Si₃₈Sb₁₀Se₅₂ glass was studied in ML-r2SCAN+D3 (remark: a learned potential made the glass), where its ΔE_form equals -0.24 eV atom⁻¹.

Within an ML model of a dielectric-dependent hybrid+SOC, the β-Al₀.₇₅In₀.₅Ga₀.₇₅O₃/β-Al₁.₂₅In₀.₅Ga₀.₂₅O₃ heterojunction (substrate: β-Al₀.₅Ga₁.₅O₃(010)) (remark: this method failed a lab check) is found to have a VBO (β-Al₀.₇₅In₀.₅Ga₀.₇₅O₃ relative to β-Al₁.₂₅In₀.₅Ga₀.₂₅O₃) of 0.20 eV.